Estimated by a model fitted to DFT

estimated r2SCAN gives Au diffusing interstitially in α-quartz silicon dioxide (q = 0) a migration barrier of 0.3 eV.

surrogate HSE06 gives a substitutional Ca impurity at the Mo site adjacent to a substitutional Zn impurity at the Mo site (CaMo–ZnMo) in 2H-molybdenum(IV) sulfide (remark: shallow levels aren't counted) an acceptor ionization energy (0/−) of 0.32 eV.

ML-estimated HSE06 gives a substitutional Ge impurity at the Si site adjacent to a H interstitial defect (Ge_Si–H_i) in β-carborundum (remark: shallow levels aren't counted) a (+/−) charge transition level above the VBM of 1.85 eV.

ML-predicted HSE06 gives a substitutional As impurity at the N site adjacent to a substitutional Cl impurity at the N site (AsN–ClN) in wurtzite gallium(III) nitride a pair binding energy (positive = bound) for E_F at the CBM of 0.15 eV.

ML-HSE06 gives a vacancy on the Ce sublattice adjacent to a Cu interstitial defect (V_Ce–Cu_i) in cubic cerium(IV) oxide (remark: shallow levels aren't counted) a (−/2−) charge transition level above the VBM of 1.49 eV.

ML-HSE06 gives Cd on Zn's site next to a vacancy of In in InGaZnO4 in P2/m (an ordered alloy) a pair binding energy (positive = bound) for E_F at midgap of 0.08 eV.

ML-predicted HSE06 gives Nb on Ga's site next to a vacancy of O in β-Ga2O3 in C2/m (remark: shallow levels aren't counted) a (2+/+) charge transition level below the CBM of 1.55 eV.

surrogate HSE06 gives Al on W's site next to Fe on W's site in 2H-WS2 in P63/mmc a pair binding energy (positive = bound) for Al_W′′′ + Fe_W× → (Al_W–Fe_W)′′′ of -0.11 eV.